# Values estimated by a neural network for known or invented materials

Q: What does ML-DFT-r2SCAN give for a solid solution of rhenium in platinum at a temperature of 750 K?
A: The free energy of solute segregation to grain boundaries is 0.00 eV.

Task: estimate the ML-DFT-r2SCAN result for a solid solution of palladium in tungsten at a temperature of 500 K.
Answer: free energy of solute segregation to grain boundaries -1.52 eV

Task: estimate the ML-DFT-r2SCAN result for a solid solution of scandium in palladium at a temperature of 650 K.
Answer: free energy of solute segregation to grain boundaries -0.06 eV

Task: estimate the ML-DFT-r2SCAN result for a solid solution of zirconium in aluminum at a temperature of 900 K.
Answer: free energy of solute segregation to grain boundaries -0.42 eV

Q: What does ML-DFT-r2SCAN give for B in W at 650 K?
A: The free energy of solute segregation to grain boundaries is -3.41 eV.

Q: What does ML-DFT-r2SCAN give for Fe in Al at 400 K?
A: The free energy of solute segregation to grain boundaries is -0.36 eV.

Q: What does ML-DFT-r2SCAN give for C in Al at 500 K?
A: The free energy of solute segregation to grain boundaries is -0.49 eV.

Q: What does ML-DFT-r2SCAN give for K in Ni at 600 K?
A: The free energy of solute segregation to grain boundaries is -2.01 eV.

Q: What does ML-DFT-r2SCAN give for a solid solution of tin in gold at a temperature of 850 K?
A: The free energy of solute segregation to grain boundaries is -0.32 eV.

Q: What does ML-DFT-r2SCAN give for C in hcp Co at 800 K?
A: The free energy of solute segregation to grain boundaries is -0.54 eV.

Q: What does ML-DFT-r2SCAN give for a solid solution of tungsten in aluminum at a temperature of 700 K?
A: The free energy of solute segregation to grain boundaries is -0.35 eV.

Task: estimate the ML-DFT-r2SCAN result for a solid solution of osmium in tantalum at a temperature of 600 K.
Answer: free energy of solute segregation to grain boundaries -0.37 eV

Q: What does ML-DFT-r2SCAN give for Sb in Mo at 650 K?
A: The free energy of solute segregation to grain boundaries is -1.12 eV.

Task: estimate the ML-DFT-r2SCAN result for a solid solution of hydrogen in cobalt at a temperature of 800 K.
Answer: free energy of solute segregation to grain boundaries -0.21 eV

Q: What does ML-DFT-r2SCAN give for a solid solution of magnesium in nickel at a temperature of 750 K?
A: The free energy of solute segregation to grain boundaries is -0.55 eV.

Task: estimate the ML-DFT-r2SCAN result for a solid solution of bromine in gold at a temperature of 850 K.
Answer: free energy of solute segregation to grain boundaries -0.53 eV

Q: What does ML-DFT-r2SCAN give for a solid solution of lithium in tungsten at a temperature of 800 K?
A: The free energy of solute segregation to grain boundaries is -0.81 eV.

Q: What does ML-DFT-r2SCAN give for a solid solution of cadmium in tantalum at a temperature of 550 K?
A: The free energy of solute segregation to grain boundaries is -0.42 eV.

Q: What does ML-DFT-r2SCAN give for a solid solution of indium in ruthenium at a temperature of 700 K?
A: The free energy of solute segregation to grain boundaries is -0.73 eV.

Task: estimate the ML-DFT-r2SCAN result for a solid solution of zirconium in nickel at a temperature of 400 K.
Answer: free energy of solute segregation to grain boundaries -1.16 eV

Task: estimate the ML-DFT-r2SCAN result for K in Pd at 800 K.
Answer: free energy of solute segregation to grain boundaries -0.92 eV

Task: estimate the ML-DFT-r2SCAN result for a solid solution of gallium in silver at a temperature of 750 K.
Answer: free energy of solute segregation to grain boundaries -0.19 eV

Q: What does ML-DFT-r2SCAN give for Mo in Pd at 550 K?
A: The free energy of solute segregation to grain boundaries is -0.18 eV.

Q: What does ML-DFT-r2SCAN give for calcium in hexagonal close-packed cobalt at 650 K?
A: The free energy of solute segregation to grain boundaries is -1.36 eV.

Q: What does ML-DFT-r2SCAN give for Fe in Al at 850 K?
A: The free energy of solute segregation to grain boundaries is -0.34 eV.

Task: estimate the ML-DFT-r2SCAN result for a solid solution of fluorine in aluminum at a temperature of 900 K.
Answer: free energy of solute segregation to grain boundaries -0.72 eV

Q: What does ML-DFT-r2SCAN give for a solid solution of antimony in cobalt at a temperature of 800 K?
A: The free energy of solute segregation to grain boundaries is -0.66 eV.

Q: What does ML-DFT-r2SCAN give for Li in Ag at 450 K?
A: The free energy of solute segregation to grain boundaries is -0.09 eV.

Task: estimate the ML-DFT-r2SCAN result for a solid solution of hydrogen in silver at a temperature of 750 K.
Answer: free energy of solute segregation to grain boundaries 0.01 eV

Q: What does ML-DFT-r2SCAN give for Be in Al at 900 K?
A: The free energy of solute segregation to grain boundaries is -0.37 eV.

Task: estimate the ML-DFT-r2SCAN result for a solid solution of vanadium in platinum at a temperature of 500 K.
Answer: free energy of solute segregation to grain boundaries -0.01 eV